## I4/mcm SrS2(112) on I41/amd NbBO4(110)
ML-r2SCAN+rVV10 with HSE06 band edges results
valence offset (film less substrate): 3.5 eV

## Sr0.5Ca0.5TiO3/NaTa0.75Nb0.25O3 heterojunction, pseudomorphic on SrTiO3(001)
an ML model of a dielectric-dependent hybrid + spin-orbit coupling results
remark: this method failed a lab check
electron barrier from the first layer into the second: 0.0 eV

## amorphous As52Sr48 oxide
an ML model of a learned potential results
density: 4.2 g/cm³

## trigonal CuPSeTh (P3m1, #156)
ML-DD-r2SCANH with spin-orbit coupling results
estimated band gap: 1.4 eV